However they are worded, all statements below give machine-learned estimates of the named method's results, not calculations or measurements. Some random noise has been added.

In surrogate DFT (r2SCAN), the work of adhesion (energy per area to part the interface into relaxed surfaces, leaving the impurity where the energy is lower) associated with lanthanum aluminate (10-14) (rhombohedral perovskite structure) coated with silver(111), with a sheet density of 4.9e14 N atoms per cm² at the boundary (remark: not checked against measurements) is 0.5 J/m2.
For the relaxed work of separation (impurity left on the energetically preferred surface) for a layer of platinum(001) on a substrate of titanium disilicide (001) (C54 structure) with N at a coverage of 0.80 ML sandwiched between them (remark: not checked against measurements), the surrogate DFT (r2SCAN) value is about 2.0 J/m2.
We consider an overlayer of molybdenum(110) on TiO2-terminated strontium titanate (001) (cubic perovskite structure) with 0.44 ML of C at the buried interface (remark: not checked against measurements), for which the surrogate DFT (r2SCAN) relaxed work of separation (impurity left on the energetically preferred surface) is about 0.8 J/m2.
The impurity-modified work of separation for the zinc(0001)-on-ditungsten carbide (101) (ζ-Fe2N structure) interface carrying a sheet density of 7.1e14 O atoms per cm² (remark: not checked against measurements), according to surrogate DFT (r2SCAN), is 0.6 J/m2.
We report the surrogate DFT (r2SCAN) relaxed separation energy per unit area for the magnesium(0001)/B-terminated scandium diboride (11-21) (aluminium diboride structure) interface with Cl at a dose of 7.2e14 cm^-2 (remark: not checked against measurements) as 2.0 J/m2.
The surrogate DFT (r2SCAN) functional places the relaxed film-substrate work of separation for lead(111) on molybdenum disilicide (001) (molybdenum disilicide structure) with 2.9 atoms/nm² of Mg between them (remark: not checked against measurements) at 1.0 J/m2.
Our surrogate DFT (r2SCAN) estimate of the work of separation (relaxed, with the impurity staying on whichever surface gives the lower energy) for tungsten(110) deposited over Ti at a dose of 1.3e15 cm^-2 on Si-terminated cobalt monosilicide (111) (FeSi structure) (remark: not checked against measurements) is 4.5 J/m2.
Note on the tungsten(110)/TaN-terminated ditantalum nitride (10-11) (ε-Fe2N structure) interface with C at a dose of 1.1e15 cm^-2 (remark: not checked against measurements): relaxed work of separation (impurity left on the energetically preferred surface) with surrogate DFT (r2SCAN) is 3.2 J/m2.
Surrogate r²SCAN+rVV10 predicts the relaxed work of separation (impurity left on the energetically preferred surface) for a layer of silver(111) on a substrate of Al-terminated Ti2AlC(0001) (211 MAX structure) with an amount of Cl equivalent to 0.44 ML sandwiched between them (remark: this method has passed no lab check, and failed one on pairs that react) to be about 0.6 J/m2.
Density functional theory with surrogate r²SCAN+rVV10 puts the impurity-modified work of separation for the rhenium(0001)-on-molybdenum disilicide (001) (molybdenum disilicide structure) interface carrying Zr at 0.45 monolayer coverage (remark: this method has passed no lab check, and failed one on pairs that react) at 4.0 J/m2.
